# Estimates from a network trained on simulations for real and hypothetical materials

Task: estimate the ML-r²SCAN+rVV10 shifted to the HSE06 gap result for P11H11NOS2 (P2).
Answer: zero-frequency electronic birefringence Δn(0) 0.157

Task: estimate the ML-r²SCAN shifted to the HSE06 gap result for Tb4Hf3O12 (P-1).
Answer: zero-frequency electronic birefringence Δn(0) 0.029

Task: estimate the ML-r²SCAN+rVV10 shifted to the HSE06 gap result for Ag2Ge2RuS5 (P21/c).
Answer: zero-frequency electronic birefringence Δn(0) 0.217

Q: What does ML-r²SCAN+U shifted to the HSE06 gap give for Fe3Ge2Ru2SO14 (Fmmm)?
A: The zero-frequency electronic birefringence Δn(0) is 0.213.

Task: estimate the ML-r²SCAN shifted to the HSE06 gap result for YBi3O6 (I-42m).
Answer: zero-frequency electronic birefringence Δn(0) 0.046

Task: estimate the ML-r²SCAN+rVV10 shifted to the HSE06 gap result for TlYP2S6 (Fdd2).
Answer: zero-frequency electronic birefringence Δn(0) 0.095

Q: What does ML-r²SCAN+rVV10 shifted to the HSE06 gap give for Cd(O2)Cl2 (C2/m)?
A: The zero-frequency electronic birefringence Δn(0) is 0.080.

Q: What does ML-r²SCAN+rVV10 shifted to the HSE06 gap give for Ge2SiF8 (C2/m)?
A: The zero-frequency electronic birefringence Δn(0) is 0.051.

Task: estimate the ML-r²SCAN shifted to the HSE06 gap result for CaLa2ZrO6 (R3).
Answer: zero-frequency electronic birefringence Δn(0) 0.061

Task: estimate the ML-r²SCAN+U shifted to the HSE06 gap result for Sr6Fe2Ni3Sb3Se18O2 (I4/m).
Answer: zero-frequency electronic birefringence Δn(0) 0.36

Task: estimate the ML-r²SCAN+rVV10 shifted to the HSE06 gap result for CdGa9S12O (R3m).
Answer: zero-frequency electronic birefringence Δn(0) 0.036

Task: estimate the ML-r²SCAN shifted to the HSE06 gap+SOC result for Sr2UO5 (P21/c).
Answer: zero-frequency electronic birefringence Δn(0) 0.061